Estimated by a model fitted to DFT

F-43m InP(100) on R-3m KDyS2(10-14) was studied in estimated r2SCAN+rVV10, where its ideal work of separation (W_sep) equals 0.8 J/m2.
Mg(10-11) (P6_3/mmc) on Ti2N(111) (P4_2/mnm) was studied in estimated r2SCAN+rVV10, where its ideal work of separation (W_sep) equals 2.2 J/m2.